According to ML-HSE06 with spin-orbit coupling where it matters, averaged at 300 K, over all directions, orthorhombic Al2SiS (Imma, #74) has a mean hole mass in HSE06 of 0.54 mₑ.

At the ML-r²SCAN+rVV10 level, orthorhombic GeOF2 (Pnma, #62) shows a formation energy of -2.25 eV/atom.

At the ML-HSE level, monoclinic CrHfS3 (P21/m, #11) shows an estimated band gap of 0.03 eV.

At the ML-HSE06 with spin–orbit coupling level, the junction between AlPSb (Sb content 18.75%) and In0.0625Al0.6875Ga0.25As on GaAs(001) (remark: this method failed a lab check) shows an electron barrier from the first layer into the second of 0.47 eV.

According to ML-r²SCAN+rVV10, orthorhombic Re3HSe4 (Cmcm, #63) has an estimated band gap of 1.18 eV.

At the ML-r²SCAN+rVV10, without spin-orbit coupling, over all directions level, orthorhombic RbLa2CuS4 (Cmcm, #63) shows a mean electron effective mass of 0.78 m_e.

At the ML-HSE level, rhombohedral Ca4ZrSe6 (R-3c, #167) shows an electronic permittivity of 6.40.

According to ML-r²SCAN, Ag2ZnSiS4 (Pmn21) (remark: without LO-TO splitting) has a highest zone-center phonon frequency of 519 cm-1.

According to ML-r²SCAN, orthorhombic CaLu2Se2Te2 (Cccm, #66) (temperature: 300 K) has an isotopically pure lattice thermal conductivity of 2.38 W/(m K).

At the ML-HSE level, monoclinic Tm2OS2(001) surface (P21/c, #14) (from the bulk band edges) (remark: 4f levels left out) shows an ionization energy of 6.88 eV.

According to an ML model of a dielectric-dependent hybrid with spin–orbit coupling, the junction between KTa0.5Nb0.5O3 and NaNbO3 on SrTiO3(001) (remark: this method failed a lab check) has an electron barrier from the first layer into the second of 0.09 eV.

At the ML-r²SCAN level, crystalline Zr3ScN4 on amorphous SiO2 (remark: a learned potential made the glass) shows a unrelaxed work of separation of 1.30 J/m².